Calculated results with some random noise added

monoclinic HfO$_{2}$ in #14, Ba$_\text{Hf}$-La$_\text{Hf}$ by approximate hybrid DFT (HSE06) (remark: the host may rearrange around Ba_Hf–La_Hf(-1); the host may rearrange around Ba_Hf(0)) -> pair binding energy (energy cost of separating the pair) for Ba$_\text{Hf}^{0}$ + La$_\text{Hf}^{-}$ → (Ba$_\text{Hf}$-La$_\text{Hf}$)$^{-}$ 0.23 eV
monoclinic Ga$_{2}$O$_{3}$, N$_\text{O}$-H$_\text{i}$ by approximate hybrid DFT (HSE06) -> pair binding energy (energy cost of separating the pair) for neutral pair from neutral constituents 2.7 eV